Estimated by a model fitted to DFT

Task: estimate the surrogate r2SCAN+rVV10 result for a FePt(001) [P4/mmm]/Cu₂ZnSnS₄(100) [I4̄] junction (remark: this method failed a lab check: work of separation).
Answer: work of separation 2.7 J/m²

Task: estimate the surrogate r2SCAN+rVV10 result for a Cr₂AlC(0001) [P6₃/mmc]/BaTiF₆(011̄2) [R3̄m] junction (remark: this method failed a lab check: work of separation).
Answer: work of separation 1.18 J/m²